Output of a DFT surrogate for possibly hypothetical materials.

tetragonal AlPSe₄ (I-4, tetragonal), at T = 300 K | ML-r2SCAN+rVV10 | upper cut-off frequency enclosing 90% of the integrated spectral thermal conductivity κ(ω) 107 cm-1
CAlRaH (P3m1), at 300 K | ML-r2SCAN | upper cut-off frequency enclosing 90% of the integrated spectral thermal conductivity κ(ω) 186 cm-1
monoclinic AgAuTeO₃ (P2₁/m, monoclinic), at T = 300 K | ML-r2SCAN | upper cut-off frequency enclosing 90% of the integrated spectral thermal conductivity κ(ω) 182 cm-1
orthorhombic CsErCdSe₃ (Cmcm, orthorhombic), at T = 300 K | ML-r2SCAN+rVV10 | upper cut-off frequency enclosing 90% of the integrated spectral thermal conductivity κ(ω) 100 cm-1
cubic Sc₃Tb₅O₁₂ (I-43m, cubic), at T = 300 K | ML-r2SCAN | upper cut-off frequency enclosing 90% of the integrated spectral thermal conductivity κ(ω) 135 cm-1
rhombohedral KSmSe₂ (R-3m, rhombohedral), at T = 300 K | ML-r2SCAN+rVV10 | upper cut-off frequency enclosing 90% of the integrated spectral thermal conductivity κ(ω) 114 cm-1
orthorhombic Mg₂LiO₄ (Cmmm, orthorhombic), at T = 300 K | ML-r2SCAN+U | upper cut-off frequency enclosing 90% of the integrated spectral thermal conductivity κ(ω) 328 cm-1
orthorhombic Ba₂TcNiH₁₅ (P2₁2₁2, orthorhombic), at T = 300 K | ML-r2SCAN | upper cut-off frequency enclosing 90% of the integrated spectral thermal conductivity κ(ω) 71 cm-1